# Neural-network predictions

| Crystal | Symmetry | Functional | ε(0) |
|---|---|---|---|
| wurtz-stannite Cu2ZnSiS4 | - | ML-r2SCANh | 8.3 |
| Ba2GaTaO6 | R-3m | ML-r²SCAN | 27.3 |
| Sr5MnV12O36 | P-1 | ML-r²SCAN | 12.3 |
| C10H16VO10 | P-1 | ML-r2SCAN+U+rVV10 and HSE06 | 4.40 |